Surrogate-model predictions

| crystal | method | work of separation [J/m²] |
|---|---|---|
| zircon-type GdVO4 (100) with a cubic K2PtCl6 (110) overlayer | ML-estimated r2SCAN+rVV10 | 0.32 |